| formula | symmetry | method | result |
|---|---|---|---|
| F in Rh at 450 K | - | ML-DFT (r2SCAN) | free energy of segregation to grain boundaries -1.4 eV |
| In₂Ba₄Te₂S₅ | P4/mbm, no. 127 | ML-r²SCAN+rVV10 | shear modulus 22 GPa |
| Hf5ZnB8 | P-6m2 | ML-DFT (r2SCAN) | estimated band gap 0.0 eV |
| Ca3Ti2Ge3 | P63/mcm | ML-DFT (PBEsol) | formation energy -0.6 eV per atom |